Approximate values from a learned model (not first-principles results):

[ML-r2SCAN+rVV10] KBr(001) (rock salt structure)–Sb(0001) interface (remark: this method failed a lab check): interfacial work of separation = 0.20 J m-2
[ML-r2SCAN] Eu₃Cu₂Zn₇ in P6̄m2: free-carrier plasma frequency = 3.50 eV
[ML-r2SCAN+rVV10] K₃Ni₅ZnAs₆ in Imm2: compression modulus = 42.8 GPa
[ML-r2SCAN, quasi-harmonic to first order] Li3In3Rh4F24 in R-3: average linear CTE at 300 K (r2SCAN) = 18.6 ppm/°C
[ML-r2SCAN] Mg₂TiCo₅B₂ in P4/mbm: heat of formation = -0.20 eV per atom
[ML-r2SCAN] CaIn₂Rh₃ in P3̄m1: predicted bandgap = 0.00 eV
[ML-r2SCAN+rVV10] double-layer HgCdAsBr (remark: this method failed a lab check): work of adhesion = 0.356 J m-2
[ML-r2SCAN] Co₄Ni₂Ge₃P₃ in I4mm: predicted bandgap = 0.00 eV
[ML-r2SCAN with HSE06 band edges] Ti₃Pd₅ deposited on Ge(110) (remark: this method failed a lab check): n-type SBH = 0.55 eV
[ML-r2SCAN+rVV10] C₁₇H₁₄Se₄Sn in P2₁: predicted bandgap = 2.14 eV
[ML-r2SCAN] Zr3PtB4 in P-6m2, (0001) surface: electron work function = 4.35 eV
[an ML model of a dielectric-dependent hybrid + spin-orbit coupling] NaTa₀.₂₅Nb₀.₇₅O₃/KNbO₃ heterojunction, (001) orientation, at the in-plane lattice constant of Sr₀.₅Pb₀.₅Hf₀.₅Sn₀.₅O₃ (remark: this method failed a lab check): valence band offset Ev(NaTa₀.₂₅Nb₀.₇₅O₃) − Ev(KNbO₃) = 0.01 eV
[ML-r2SCAN+rVV10] amorphous Ag4Te75Se21 (remark: a learned potential made the glass): formation energy per atom = 0.11 eV per atom
[ML-r2SCAN with HSE06's shift] a-LaSiSrOxNy (La:Si:Sr = 52:37:11, O:N = 50:50) (remark: a learned potential made the glass; this method failed a lab check): predicted Tauc gap = 3.42 eV
[ML-r2SCAN] In₂WO₆ (101̄0) surface in P321: E_surf = 1.17 J m-2
[ML-r2SCAN] La₂RhO₄ (001) surface in I4/mmm: electron work function = 3.18 eV